Rough figures, taken from calculations and perturbed at random.

Going by approximate r2SCAN+rVV10 with HSE06 band edges, the valence band lineup (AlInAs2 measured from NiFe2O4) for an AlInAs2(112) [P-4m2] [zincblende (110)]/NiFe2O4(100) [Imma] [spinel (110)] heterostructure should be 0.7 eV.
Turning to an InGaSb2(112) [P-4m2] [zincblende (110)]/HfS3(001) [P21/m] heterostructure, the approximate r2SCAN+rVV10 with HSE06 band edges valence band lineup (InGaSb2 measured from HfS3) amounts to about 1.59 eV.
The entry for a Bi2S3(100) [Pnma]/Ga2AsP(100) [P-4m2] [zincblende (110)] heterostructure records the approximate r2SCAN+rVV10 with HSE06 band edges valence band lineup (Bi2S3 measured from Ga2AsP) as -1.87 eV.
The approximate r2SCAN+rVV10 with HSE06 band edges number for the valence band lineup (C measured from AlN) of Fd-3m C(110) on P63mc AlN(11-20) is 2.26 eV.
